# Output of a DFT surrogate for materials that may not exist (not simulated directly)

NaAmP2S6 (P-1, triclinic) was studied in ML-r2SCAN+rVV10, where its effective mass (holes) equals 5.0 m_0.
Cu2CdCl4 (P-42m, tetragonal) was studied in ML-r2SCAN, where its effective mass (holes) equals 4.2 m_0.
KRbCuF4 (Cmcm, orthorhombic) was studied in ML-r2SCAN, where its effective mass (holes) equals 1.83 m_0.
C13H11Cl2N3O3 (P21) was studied in ML-r2SCAN+rVV10, where its effective mass (holes) equals 9.9 m_0.
C2H5Cd2N5O8S2 (P-1, triclinic) was studied in ML-r2SCAN+rVV10, where its effective mass (holes) equals 8.8 m_0.
RbBa5SnSbS8 (P21/c) was studied in ML-r2SCAN+rVV10, where its effective mass (holes) equals 4.2 m_0.
Within ML-r2SCAN, Li2PbTiO4 (Pmn21) is found to have an effective mass (holes) of 1.65 m_0.
TiSn(AsO4)2 (P2_1/m, monoclinic) was studied in ML-r2SCAN, where its effective mass (holes) equals 3.04 m_0.